Properties predicted by machine learning for known or invented materials.

Task: estimate the ML-HSEsol result for wurtz-stannite Cu2HgSiS4.
Answer: optical permittivity ε_opt 6.7